Neither calculated nor measured, every value below is a machine-learned model's estimate of what the named method would find. Some random noise has been added.

At the surrogate HSE06 level, the pair dissociation energy (energy needed to split the neutral pair into isolated neutral defects) for the N-on-S substitution and P on the W sublattice on neighbouring sites in monolayer WS2 is about 1.2 eV.
The predicted pair stabilization energy (energy saved by combining two neutral defects into a neutral complex) for a single N vacancy directly beside Fe at an interstitial site in β-Si3N4, using surrogate HSE06, is about 3.9 eV.
The surrogate HSE06 data give the neutral-state binding energy for one S atom in place of a host C atom paired with the Au_C substitutional defect at nearest-neighbour distance in C (Fd-3m) as about 3.09 eV.
As for the nearest-neighbour configuration of Ru occupying one Al site and a single Al vacancy in AlN (P63mc) (remark: all defects neutral), the defect-pair binding energy with surrogate HSE06 comes out at about 1.75 eV.
Our surrogate HSE06 estimate of the pair dissociation energy (energy needed to split the neutral pair into isolated neutral defects) for a complex of F at an interstitial site and Sb on the N sublattice at nearest-neighbour separation in Si2N2O (Cmc21) is 0.9 eV.
For a complex of Sb on the C sublattice and Na substituting for Si at nearest-neighbour separation in SiC (F-43m), surrogate HSE06 gives the binding energy (drop in energy from two distant neutral defects to one neutral pair) as 3.4 eV.
Note that the surrogate HSE06 neutral binding energy (referenced to the two isolated neutral defects, positive if pairing is favoured) for a complex of an interstitial Hf atom and S occupying one O site at nearest-neighbour separation in crystalline InGaZnO4, with Ga and Zn ordered in rows is -0.1 eV.
Note on the first-neighbour pair formed by substitutional Br on the O site and Na occupying one Al site in Al2O3 (R-3c): pair stabilization energy (energy saved by combining two neutral defects into a neutral complex) with surrogate HSE06 is 7.0 eV.
This section concerns the 1NN complex of the Pt_i defect with Pt at a site normally held by Si in SiC (F-43m) (remark: all defects neutral), whose defect-pair binding energy in surrogate HSE06 is about 3.1 eV.
Surrogate HSE06 puts the defect-defect binding energy for the Mn interstitial directly beside Al at an interstitial site in Y2O3 (remark: all defects neutral) at 0.27 eV.
Applied to the Mo_i defect immediately neighbouring Bi occupying one B site in BAs (F-43m), surrogate HSE06 gives the neutral binding energy (referenced to the two isolated neutral defects, positive if pairing is favoured) as -0.1 eV.
Modelling Zr at an interstitial site directly beside Sr on the Ge sublattice in GeO2 (P3121) with surrogate HSE06, one finds that the neutral-pair binding energy is 8.49 eV.
